Surrogate-model predictions

| crystal | theory | remark | result |
|---|---|---|---|
| cubic Cu₃Au(100)/cubic TiW(111) [bcc (111)] interface | ML-estimated r2SCAN+rVV10 | - | separation work 4.07 J/m² |
| CsCl-type HoMg(100)/tetragonal Ir₃Si(001) interface | ML-estimated r2SCAN+rVV10 | - | separation work 4.71 J/m² |
| P-421c Pd4S(100) on Pm-3m PrB6(111) | ML-estimated r2SCAN+rVV10 | - | separation work 3.14 J/m² |
| rhombohedral Sb₂TeSe₂(0001)/cubic BaTe(100) interface | ML-estimated r2SCAN+rVV10 | - | separation work 0.34 J/m² |
| orthorhombic IrGe(001)/hexagonal WSe₂(0001) interface | ML-estimated r2SCAN+rVV10 | this method failed a lab check: work of separation | separation work 0.5 J/m² |
| P63/mmc Re(0001) on C2/c Cu6Sn5(001) | ML-estimated r2SCAN+rVV10 | - | separation work 3.03 J/m² |
| hexagonal NiSb(101̄1)/cubic CaS(100) interface | ML-estimated r2SCAN+rVV10 | this method failed a lab check: work of separation | separation work 1.02 J/m² |
| cubic Nb₃Sn(111)/rhombohedral GeSb₂Te₄(0001) interface | ML-estimated r2SCAN+rVV10 | this method failed a lab check: work of separation | separation work 2.35 J/m² |
| cubic Ir(100)/cuprite Cu₂O(110) interface | ML-estimated r2SCAN+rVV10 | this method failed a lab check: work of separation | separation work 2.8 J/m² |
| cubic FeNi₃(110)/cubic TmAu(111) interface | ML-estimated r2SCAN+rVV10 | - | separation work 3.29 J/m² |
| γ-Ni(111)/tetragonal Nb₃B₂(110) interface | ML-estimated r2SCAN+rVV10 | - | separation work 4.73 J/m² |
| body-centered cubic Ra(110)/orthorhombic PtSi(101) interface | ML-estimated r2SCAN+rVV10 | - | separation work 2.04 J/m² |
| Pt₃Sn(111)/rhenium diboride-type ReB₂(112̄0) stack | ML-estimated r2SCAN+rVV10 | this method has passed no lab check, and failed one on pairs that react | ideal work of separation (W_sep) 3.91 J/m² |
| rhombohedral Sb(0001)/orthorhombic IrSi(010) interface | ML-estimated r2SCAN+rVV10 | - | separation work 1.3 J/m² |
| Im-3m Na(111) on R-3m RbDyO2(0001) | ML-estimated r2SCAN+rVV10 | this method failed a lab check: work of separation | separation work 0.5 J/m² |
| CaCu5-type YCo₅(101̄0)/orthorhombic Ca₂SiO₄(010) interface | ML-estimated r2SCAN+rVV10 | this method failed a lab check: work of separation | separation work 1.24 J/m² |
| cubic CoSi(100)/CrB-type NiB(010) interface | ML-estimated r2SCAN+rVV10 | - | separation work 2.92 J/m² |
| cubic ScSb(100)/cubic GaSb(100) interface | ML-estimated r2SCAN+rVV10 | this method failed a lab check: work of separation | separation work 1.27 J/m² |
| hexagonal WS₂(0001)/cubic K₂SiF₆(111) interface | ML-estimated r2SCAN+rVV10 | - | separation work 0.22 J/m² |
| monoclinic TaSe₃(101̄)/hexagonal NiSb(0001) interface | ML-estimated r2SCAN+rVV10 | - | separation work 1.31 J/m² |
| rhombohedral B₆P(011̄2)/trigonal SrMg₂N₂(0001) interface | ML-estimated r2SCAN+rVV10 | - | separation work 1.94 J/m² |
| orthorhombic MgB₄(101)/cubic FeSi(100) interface | ML-estimated r2SCAN+rVV10 | - | separation work 3.13 J/m² |
| tetragonal CuAl₂(101)/tetragonal SnO₂(100) interface | ML-estimated r2SCAN+rVV10 | this method failed a lab check: work of separation | separation work 2.66 J/m² |
| P63/mmc Ta2AlC(0001) on P4/mmm MnPd(110) | ML-estimated r2SCAN+rVV10 | - | separation work 4.37 J/m² |